compound	space group	case	method	surface formation energy [J m-2]
At3 Fr1 Pb1(0001) surface	R-3c, no. 167	-	ML-r2SCAN+rVV10	0.2
Ag3 Hf1(010) surface	Pmmn, no. 59	-	ML-r²SCAN	1.4
K1 Lu1 Se2(21-34) surface	R-3m, no. 166	-	ML-r2SCAN+rVV10	0.6
BAs3N	P-3	(0001) surface	ML-r²SCAN	0.0
Na1 Sb1(111) surface	P21/c, no. 14	-	ML-r²SCAN	0.3
Na2 Ta1 Te3(11-23) surface	R-3c, no. 167	-	ML-r²SCAN	0.2
ordered Al0.75Ga0.25V4Pt7(110) surface	Cmm2, no. 35	-	ML-LDA	2.5
Bi1 La1 Mg4 Nb2 O12(110) surface	P1, no. 1	-	ML-r²SCAN	1.2